Values estimated by a neural network for real and hypothetical materials (not first-principles results).

Hf0.86Sb0.02Se0.12 glass by ML-r²SCAN with HSE06's shift (remark: a learned potential made the glass; this method failed a lab check) -> estimated Tauc gap 2.66 eV
Hf0.67Si0.3Ti0.03O2 glass by ML-r²SCAN with HSE06's shift (remark: a learned potential made the glass; this method failed a lab check) -> estimated Tauc gap 4.94 eV
aluminum silicon zirconium boron oxynitride glass (Si/(Al+Si+Zr+B) = 0.32, Zr/(Al+Si+Zr+B) = 0.12, B/(Al+Si+Zr+B) = 0.09, N/(N+O) = 0.51) by ML-r²SCAN with HSE06's shift (remark: a learned potential made the glass; this method failed a lab check) -> estimated Tauc gap 3.91 eV
B0.58Sr0.42O1.29 glass by ML-r²SCAN with HSE06's shift (remark: a learned potential made the glass; this method failed a lab check) -> estimated Tauc gap 6.18 eV
amorphous La87Zr13 oxide by ML-r²SCAN with HSE06's shift (remark: a learned potential made the glass; this method failed a lab check) -> estimated Tauc gap 4.97 eV
Te0.47Pb0.25Al0.17La0.11O1.61 glass by ML-r²SCAN with HSE06's shift (remark: a learned potential made the glass; this method failed a lab check) -> estimated Tauc gap 3.61 eV
melt-quenched amorphous tin indium hafnium oxide (In/(Sn+In+Hf) = 0.4, Hf/(Sn+In+Hf) = 0.07) by ML-r²SCAN with HSE06's shift (remark: a learned potential made the glass; this method failed a lab check) -> estimated Tauc gap 2.35 eV
amorphous La68Al32 oxynitride with 48% N by ML-r²SCAN with HSE06's shift (remark: a learned potential made the glass; this method failed a lab check) -> estimated Tauc gap 3.03 eV
Ta0.49Si0.35Hf0.16O2.245 glass by ML-r²SCAN with HSE06's shift (remark: a learned potential made the glass; this method failed a lab check) -> estimated Tauc gap 5.02 eV
Pb0.43Si0.33Ga0.24O1.45 glass by ML-r²SCAN with HSE06's shift (remark: a learned potential made the glass; this method failed a lab check) -> estimated Tauc gap 3.73 eV
Mg0.22Sb0.29B0.33S0.16 glass by ML-r²SCAN with HSE06's shift (remark: a learned potential made the glass; this method failed a lab check) -> estimated Tauc gap 1.43 eV
La0.88Nb0.09Si0.03O1.6 glass by ML-r²SCAN with HSE06's shift (remark: a learned potential made the glass; this method failed a lab check) -> estimated Tauc gap 4.69 eV
amorphous Zr47Hf36Ti17 oxide by ML-r²SCAN with HSE06's shift (remark: a learned potential made the glass; this method failed a lab check) -> estimated Tauc gap 4.41 eV
Si0.53Al0.38B0.09O1.765 glass by ML-r²SCAN with HSE06's shift (remark: a learned potential made the glass; this method failed a lab check) -> estimated Tauc gap 6.58 eV
Ge0.29As0.16Se0.55 glass by ML-r²SCAN with HSE06's shift (remark: a learned potential made the glass; this method failed a lab check) -> estimated Tauc gap 1.36 eV
Ge0.08Si0.07Te0.52S0.33 glass by ML-r²SCAN with HSE06's shift (remark: a learned potential made the glass; this method failed a lab check) -> estimated Tauc gap 0.76 eV
Al0.62Na0.17Ge0.17Ti0.04O1.435 glass by ML-r²SCAN with HSE06's shift (remark: a learned potential made the glass; this method failed a lab check) -> estimated Tauc gap 4.78 eV
silicon germanium aluminum oxynitride glass (Ge/(Si+Ge+Al) = 0.18, Al/(Si+Ge+Al) = 0.13, N/(N+O) = 0.09) by ML-r²SCAN with HSE06's shift (remark: a learned potential made the glass; this method failed a lab check) -> estimated Tauc gap 5.38 eV
zirconium hafnium oxynitride glass (Hf/(Zr+Hf) = 0.39, N/(N+O) = 0.15) by ML-r²SCAN with HSE06's shift (remark: a learned potential made the glass; this method failed a lab check) -> estimated Tauc gap 3.87 eV
amorphous Ge39Ga23S38 by ML-r²SCAN with HSE06's shift (remark: a learned potential made the glass; this method failed a lab check) -> estimated Tauc gap 0.89 eV
amorphous Ni69Ta12Si11La8 oxide by ML-r²SCAN with HSE06's shift (remark: a learned potential made the glass; this method failed a lab check) -> estimated Tauc gap 4.50 eV
amorphous Zr52Ta18Ni15Si15 oxide by ML-r²SCAN with HSE06's shift (remark: a learned potential made the glass; this method failed a lab check) -> estimated Tauc gap 4.91 eV
Si0.52Ta0.32Al0.16O2.08 glass by ML-r²SCAN with HSE06's shift (remark: a learned potential made the glass; this method failed a lab check) -> estimated Tauc gap 5.13 eV
amorphous Si54La36Ti10 oxide by ML-r²SCAN with HSE06's shift (remark: a learned potential made the glass; this method failed a lab check) -> estimated Tauc gap 4.72 eV